Rough figures, taken from calculations and perturbed at random.

For Hf on Si's site next to interstitial Na in α-quartz SiO2 (P3221), the pair binding energy (positive = bound) for E_F at midgap at the approximate HSE06 level of theory is about 0.55 eV.
Approximate PBE0 predicts the pair binding energy (positive = bound) for (As_Si-Mg_Si)³⁻ formed from As_Si⁻ + Mg_Si²⁻ for a Mg_Si-As_Si pair in alpha-quartz SiO2 (remark: As_Si–Mg_Si(-3) has rearranged away from the named sites; the host may rearrange around As_Si–Mg_Si(-3); As_Si–Mg_Si(-3) may not be converged) to be about -1.06 eV.
In the case of Ag_Si in diamond cubic Si, the (0/+) CTL above the VBM from approximate HSE06 is 0.0 eV.
This section concerns Sn migration by the vacancy mechanism in BAs (F-43m, zinc-blende, on B's site, paired with a vacancy of B, charge -2) (remark: The r2SCAN search in 216 sites also met a path whose top is at only about 3.6 eV), whose migration energy (E_m) for three-dimensional transport in approximate HSE06 is about 4.0 eV.
Note on a Vac_In-Sn_In pair in InGaZnO4 (P2/m, modeled as an ordered alloy): pair binding energy (positive = bound) for (Sn_In-Vac_In)²⁻ formed from Sn_In⁺ + Vac_In³⁻ with approximate PBE0 is about 1.4 eV.
For the metastable (5-/4-) CTL below the CBM for a vacancy of Hf next to interstitial H in HfSiO4 (I41/amd) (remark: v_Hf–H_i(-5) may not be converged), the approximate HSE06 value is 2.60 eV.
The energy change on segregation from the bulk for Al for Ge in plane 5 (site 3, with 1 Ge and 3 Si as neighbours) at a contact of amorphous Ti0.50(Si,Ge)0.50 on Si0.5Ge0.5, sample 4, according to approximate r2SCAN (VASP, relaxed), is -0.22 eV.
The value we adopt for the approximate r2SCAN upper-bound migration barrier for 3D percolation of diffusion of interstitial F in zircon-type ZrSiO4 (I4_1/amd, +1 charge state) (remark: At the highest saddle the closed shell isn't the lowest electronic state) is 2.35 eV.
If approximate HSE06 is used for a Ti_Mg-F_O pair in MgO (Fm-3m), the resulting pair binding energy (positive = bound) for E_F at midgap is -0.8 eV.
We consider K in Ta at 800 K, for which the approximate r2SCAN free energy of grain boundary segregation is about -1.86 eV.
Approximate HSE06 + SOC VBO (In0.125Al0.5Ga0.375As0.5625P0.4375 − In0.125Al0.6875Ga0.1875As0.3125P0.6875) for In0.125Al0.5Ga0.375As0.5625P0.4375/In0.125Al0.6875Ga0.1875As0.3125P0.6875 on GaAs(001): 0.1 eV.
Here the (0/+) CTL below the CBM for As on Ga's site next to B on Ga's site in zinc-blende GaAs (F-43m) is given by approximate HSE06 as about 0.2 eV.
At the approximate HSE06 level, the migration energy (E_m) for three-dimensional transport for diffusion of B-site Al via B vacancies in zinc-blende BN (F-43m, -3 charge state) is about 3.44 eV.
